Estimated by a model fitted to DFT

The Cu_La-C_i pair in A-type La2O3 was studied in ML-HSE06 (remark: shallow levels aren't counted), where its ε(+3/+2) − E_V equals 1.04 eV. Substitutional Ag on the Hf sublattice next to substitutional F on the O sublattice in monoclinic HfO2 (P21/c) was studied in ML-predicted HSE06 (remark: shallow levels aren't counted), where its depth of the +1/0 level below the CBM equals 5.08 eV. An extra O atom between lattice sites as a nearest neighbour of As at a site normally held by O in α-quartz SiO2 (P3221) was studied in estimated HSE06, where its binding energy (positive if they attract) (As_O(-1) + O_i(0) → As_O–O_i(-1)) equals 3.5 eV. Within estimated HSE06, Be migration by the vacancy mechanism in BAs (F-43m) (zinc-blende, on B's site, paired with a vacancy of B, charge +2) is found to have a rate-limiting migration barrier of 3.2 eV. Within ML-predicted HSE06, Nb substituting for Ge next to Sn replacing a Ge atom in quartz-type GeO2 is found to have a binding energy (positive if they attract) (Nb_Ge(0) + Sn_Ge(0) → Nb_Ge–Sn_Ge(0)) of 0.11 eV. Within ML-predicted HSE06, a Mg atom occupying a Ga site paired with Nb substituting for Ga in β-Ga2O3 is found to have a charge-conserving binding energy for Mg_Ga(-1) + Nb_Ga(+2) → Mg_Ga–Nb_Ga(+1) of 1.01 eV. Within surrogate HSE06, the nearest-neighbour pair of Sc substituting for Ga and As at a site normally held by Sb in zinc-blende GaSb (F-43m) is found to have a binding energy (positive if they attract) (between neutral defects) of 0.2 eV. Ge on Ga's site next to Hf on Ga's site in hexagonal GaN was studied in surrogate HSE06, where its binding energy of the complex formed via Ge_Ga(+1) + Hf_Ga(+1) + 2 e⁻ → Ge_Ga–Hf_Ga(0) equals -0.43 eV. Within ML-estimated HSE06, the 1NN complex of the N monovacancy with one Fe atom in place of a host Al atom in wurtzite AlN (P63mc) is found to have an energy gain upon Fe_Al(-1) + v_N(0) → Fe_Al–v_N(-1) of 1.79 eV. Within estimated HSE06, a Be_Zr substitution paired with a Co_i interstitial in monoclinic ZrO2 (remark: shallow levels aren't counted) is found to have a thermodynamic +1/0 level above the valence band of 1.74 eV. Al on Zr's site next to Si on Zr's site in HfZrO4 (Pc) (an ordered alloy) was studied in ML-estimated HSE06 (remark: shallow levels aren't counted), where its (+1/0) level measured from the valence band maximum equals 0.89 eV. Cu_int with charge 0 in bulk 2H-WS2 was studied in estimated r2SCAN, where its rate-limiting migration barrier equals 0.58 eV. Interstitially diffusing Al in charge state +3 in InP (F-43m) (zinc-blende) was studied in ML-predicted r2SCAN, where its migration barrier equals 1.47 eV. The 0 state of interstitial Co atoms in wurtzite ZnO was studied in ML-r2SCAN, where its migration barrier equals 0.43 eV. B on W's site next to Be on W's site in 2H-WSe2 (P63/mmc) was studied in ML-HSE06, where its complex binding energy with E_F at the valence band's top equals 0.74 eV. Within ML-estimated HSE06, the first-neighbour pair formed by the Zr_Mg substitutional defect and Cl occupying one O site in rock-salt MgO is found to have a binding energy when E_F lies at the valence band's top of -1.03 eV.